Learned estimates of DFT results for real and hypothetical materials:

When Ga6MnCrO8 (space group P4/mmm) is calculated with ML-r²SCAN+U, the ratio of bulk modulus to shear modulus is 2.52.
We ran ML-r²SCAN on Sc3Zn2Al (space group P4/mmm, No. 123) and found that its ratio of bulk modulus to shear modulus is 1.64.